1. K<sub>2</sub>Hf(PO<sub>4</sub>)<sub>2</sub> (P-3): ML-r²SCAN electronic permittivity by r2SCAN 2.5
2. bilayer VOsTe4: ML-r²SCAN+rVV10 (remark: this method failed a lab check) work of separation 0.37 J/m²